Estimates from a network trained on simulations for known or invented materials.

When single-layer BiOCl supported on AuIn2(111) is calculated with ML-r²SCAN+rVV10, the work of separation without relaxation is 0.3 J/m².

We ran ML-DFT-r2SCAN on the (1 0 1) Fe5B3 surface in I4/mcm, No. 140 and found that its surface energy per unit area is 2.7 J/m².